Neural-network predictions (not calculations)

- C14H15NO4 (space group P-1): ML-DFT (r2SCAN) hole effective mass 10.3 m_e
- BaAg2S2 (space group I41/amd), Li_Ag defect: ML-hybrid DFT (HSE06) (remark: further charges may be stable) acceptor ionization energy (0/−) 2.51 eV
- V(110) bonded to TiC(001): ML-r²SCAN+rVV10 (remark: this method failed a lab check) ideal work of separation 4.19 J/m²
- Rb35Sn7BSb22 (space group C2/c): ML-DFT (r2SCAN) E_form -0.58 eV atom⁻¹
- a-HfSiO4 covered by crystalline NbTiN2, with 2 interfacial O atoms per nm²: ML-DFT (r2SCAN) (remark: a learned potential made the glass) unrelaxed W_sep 2.18 J/m²
- SrSbO2F (space group Cmcm): ML-r²SCAN+rVV10, without spin-orbit coupling, over all directions electron effective mass m* 0.81 m_e
- C6H10N4 (space group P21/c): ML-DFT (r2SCAN) high-frequency dielectric constant 2.81
- AuInS2 (space group R-3m), Tm_Au defect: ML-DD-RSH-CAM (remark: further charges may be stable; 4f levels left out) (+/0) defect level above the top of the valence band 1.78 eV
- MgZn7O8 (space group P3m1), N_O defect: ML-r²SCAN with HSE06 band edges (remark: further charges may be stable) acceptor ionization energy (0/−) 1.66 eV
- a-HfO2 covered by largely disordered CaZr: ML-DFT (r2SCAN) (remark: a learned potential made the glass) unrelaxed W_sep 3.68 J/m²
- Ru2MoAs (space group Fm-3m), (331) surface: ML-DFT (r2SCAN) work function Φ 4.62 eV
- amorphous Si95Ta5 oxynitride with 40% N: ML-r²SCAN+rVV10 (remark: a learned potential made the glass) formation energy -2.10 eV atom⁻¹
- AcScS3 (space group Pnma): ML-r²SCAN+rVV10 shear modulus μ 39.6 GPa
- InCu2Al (space group Fm-3m): ML-DFT (r2SCAN) predicted Eg 0.00 eV
- glassy Sn–Se–S (5 at.% Sn, 70 at.% Se and 25 at.% S): ML-r²SCAN+rVV10 (remark: a learned potential made the glass) formation energy 0.06 eV atom⁻¹
- glassy TeHfMgON (18.4 at.% Te, 15.2 at.% Hf, 6.4 at.% Mg, 32.4 at.% O and 27.6 at.% N): ML-r²SCAN+rVV10 (remark: a learned potential made the glass) E-modulus 90 GPa